These calculated values have been blurred a little, so none is exact

- polar orthorhombic HfO2, N_O-Ta_Hf complex: approximate HSE06 (remark: some electrons of N_O–Ta_Hf(-6) may be the host's own; N_O–Ta_Hf(-6) may not be converged; some electrons of Ta_Hf(-5) may be the host's own; Ta_Hf(-5) may not be converged) binding energy (positive if they attract) (N_O(-1) + Ta_Hf(-5) → N_O–Ta_Hf(-6)) -0.44 eV
- diamond cubic Si (Fd-3m), Sn on the Si sublattice immediately neighbouring the Cl_i defect: approximate HSE06 binding energy (Fermi level at the conduction band's bottom) -0.41 eV
- 4H-SiC, substitutional boron on the carbon sublattice paired with phosphorus on the carbon site: approximate HSE06 charge-neutral pair binding energy 3.61 eV